In place of calculations or measurements, all entries below give a machine-learned model's estimate of what the named method would yield. Some random noise has been added.

Next is substitutional Sn at the junction of IrSi and Si(110) (remark: an idealized interface), where ML-estimated r2SCAN puts the energy of segregation (dopant at the optimal interface site minus dopant in the semiconductor) at -0.2 eV.
With ML-estimated r2SCAN, the segregation energy (negative when the best interface site is more stable than a site inside the semiconductor) for Mg at a site normally held by Si at the buried interface of ReSi-covered SiGe(001) (remark: an idealized interface) is -2.4 eV.
In this work, the work of separation (relaxed separated slabs minus the joined interface, per unit area, with the impurity on its preferred side) for Ti(0001) on niobium monoxide-type NbO(110) with H at 0.85 monolayer coverage where the two meet (remark: not checked against measurements) at the ML-estimated r2SCAN level is 3.2 J/m2.
For the first-neighbour pair formed by Sb substituting for Si and an extra Au atom between lattice sites in silicon, ML-estimated HSE06 gives the pair binding energy (neutral charge states, negative if unbound) as about 0.54 eV.
Estimated work of adhesion (energy per area to part the interface into relaxed surfaces, leaving the impurity where the energy is lower) for the Sn(100)/ζ-Fe2N-type W2C(111) interface after the addition of an amount of S equivalent to 2/3 ML (remark: not checked against measurements) (ML-estimated r2SCAN): 0.60 J/m².
The short answer is that the ML-estimated HSE06 neutral-pair binding energy for a defect pair in silicon with Ru at an interstitial site next to a single W interstitial is 1.2 eV.
With exchange and correlation described by ML-estimated HSE06, the binding energy (energy released when two neutral defects form a neutral pair) for a defect pair in 3C-SiC with F at a site normally held by C next to As substituting for C is about 1.30 eV.
When Ge (Fd-3m) with the Nb_Ge substitutional defect sitting right next to Pd at an interstitial site is treated with ML-estimated HSE06, the binding energy (energy released when two neutral defects form a neutral pair) is about 0.8 eV.
Modelling a single Hf interstitial at the junction of La3Se4 and Ge(001) (remark: an idealized interface) with ML-estimated r2SCAN, one finds that the best-site segregation energy (interface minus semiconductor interior) is -1.7 eV.
The ML-estimated r2SCAN data give the segregation energy (final minus initial energy as the dopant leaves the semiconductor interior for the best interface site) for one Zn atom in an interstitial position in the interfacial region of Mo8P5/Si(111) (remark: an idealized interface) as -1.7 eV.
Density functional theory with ML-estimated r2SCAN+rVV10 puts the relaxed interfacial work of separation for an interface holding N at a coverage of 1/4 ML between Cr(110) and anti-CdI2-type Ta2C(0001) (remark: this method has passed no lab check, and failed one on pairs that react) at about 4.88 J/m².
In this work, the neutral-interstitial binding energy for the complex formed when interstitial Ti joins a vacant site bordered by one Bi in substitutional positions in Ge (Fd-3m) at the ML-estimated HSE06 level is 2.6 eV.
